Predictions of a model fitted to DFT for known or invented materials (not first-principles results):

We ran ML-r2SCAN+rVV10 with HSE06 band edges on the single-layer WSi2N4/NbC (100) interface (remark: this method failed a lab check) and found that its electron injection barrier is 0.48 eV.